Approximate values from a learned model for known or invented materials

According to ML-r2SCAN meta-GGA, the (12-30) surface plane of LiSrInSb2 (lithium strontium indium antimonide) (P6_3/m, #176) has an E_vac − E_VBM of 4.0 eV.

According to ML-r2SCAN meta-GGA, GeO4Ti (P-1, #2) has an ε_elec from r2SCAN of 4.9.